| Crystal | Symmetry | Theory | Result |
|---|---|---|---|
| SnMoO<sub>5</sub> | P2<sub>1</sub>/c | ML-r2SCAN | Fröhlich polaron coupling constant for holes 4.2 |
| Co2(TeO3)F2 | Pnma | ML-r2SCAN+U and HSE06 | reflectance R (hν < E<sub>g</sub>) 0.091 |